Estimated by a model fitted to DFT

Task: estimate the estimated r2SCAN+rVV10 result for tetragonal PbClF(001) deposited on cubic InP(110).
Answer: ideal work of separation (W_sep) 0.41 J/m2

Q: What does estimated r2SCAN+rVV10 give for tetragonal Ta3B2(110) deposited on orthorhombic BiF3(010) (remark: this method failed a lab check: work of separation)?
A: The ideal work of separation (W_sep) is 1.96 J/m2.